Neural-network predictions for known or invented materials (not first-principles results).

compound  space group  method  remark  result
schafarzikite-type NiSb₂O₄  -  ML-r2SCAN  -  average linear thermal expansivity at T = 300 K 9 ×10⁻⁶ K⁻¹
Na₂CdS₂  Ibam  ML-r2SCAN  -  static relative permittivity 11
crystalline Ni3W on amorphous Al2O3  -  ML-r2SCAN  a learned potential made the glass  work per unit area to separate the interface without relaxation 2.0 J m-2
Y₄FeGa  C2/c  ML-r2SCAN  -  unscreened plasma frequency 1.7 eV